Machine-learning estimates, not calculations

I4/mmm WSi2(001) on P6/mmm AlB2(10-11) / ML-estimated r2SCAN+rVV10 / W$_{sep}$ 2.48 J/m²